At the ML-r²SCAN+rVV10 level, Pt(001) on CoSi2(110) (fluorite structure) (remark: this method failed a lab check) shows a work of separation of 4.77 J/m². At the ML-r²SCAN+rVV10 with HSE06 band edges level, the As(01-12)–ML MoSi2N4 interface (remark: this method failed a lab check) shows a Φ_Bn of 0.78 eV. At the ML-r²SCAN level, HfSn/InP(110) shows a specific interface energy γ_i of 0.08 J/m². According to ML-HSE, O-site N in Cu2WO4 (#2) (remark: further charges may be stable) has a trap level E_t − E_v (+/0) of 0.14 eV. At the ML-r²SCAN level, the interface between largely disordered ZnZr and amorphous HfO2 (remark: a learned potential made the glass) shows a rigid work of separation of 3.31 J/m². According to ML-r²SCAN, SrPtTl2 (#63) has a modulus of rigidity of 19.4 GPa. At the ML-r²SCAN level, an isolated Zr impurity in Sn (#141) shows a solution energy relative to the elemental solute of 0.24 eV. According to ML-HSE06+SOC, GaAs0.875P0.125/Cd0.125Mg0.875S on Al0.875Ga0.125As(110) (remark: this method failed a lab check) has a valence band lineup (GaAs0.875P0.125 measured from Cd0.125Mg0.875S) of 2.39 eV.